- silicon-phosphorus-selenium glass (23 at.% Si, 21 at.% P and 56 at.% Se): ML-r²SCAN+rVV10 (remark: a learned potential made the glass) ΔEf -0.2 eV per atom
- amorphous In38Sn30Zn23Al9 oxide: ML-r²SCAN+rVV10 (remark: a learned potential made the glass) ΔEf -1.9 eV per atom
- Ti3AsRe2O in Fd-3m, (110) surface: ML-r2SCAN surface energy per unit area 1.9 J m⁻²
- Cd3Co/a-Al2O3 stack: ML-r2SCAN (remark: a learned potential made the glass) rigid work of separation 0.5 J m⁻²
- monoclinic magnesium metagermanate in C2/c, interstitial germanium (Ge_i), growth conditions giving the lowest defect formation energy: ML-r²SCAN with HSE06 band edges (remark: further charges may be stable) formation energy (EF = Eg/2) 3.8 eV
- orthorhombic molybdenum dichloride dioxide in Fmm2: ML-r²SCAN+rVV10 (remark: without LO-TO splitting) ω_max(Γ) 946 cm⁻¹
- Fm-3m Pt(100) on Fm-3m HgF2(100): ML-r²SCAN+rVV10 with HSE06 band edges (remark: this method failed a lab check) φBn 0.3 eV
- tetragonal Be6Ti in I4/mmm, (103) slab: ML-r2SCAN surface energy per unit area 2.5 J m⁻²
- orthorhombic PVY in Pnma: ML-r2SCAN shear modulus μ 79 GPa
- AuIn2(111)/1L MoTe2 contact: ML-r²SCAN+rVV10 with HSE06 band edges (remark: this method failed a lab check) φBn 0.5 eV
- rhombohedral HfN4Zn4 in R-3m, (01-12) slab: ML-r2SCAN surface energy per unit area 1.1 J m⁻²
- tetragonal Fe3SiSn in P4/nmm, interstitial tin diffusion, path: the easiest: ML-r²SCAN on a learned potential's paths migration energy 0.5 eV